Q: What does ML-r²SCAN give for orthorhombic Ag9Mg3La2 in C222?
A: The bulk modulus is 72 GPa.

Q: What does an ML model of the study of adsorption in HSE06+D4 (starting from r2SCAN's structures) give for a (201) slab of orthorhombic GaNi3Ca3 in Cmcm?
A: The COOH adsorption energy (HSE06+D4) is -2.58 eV.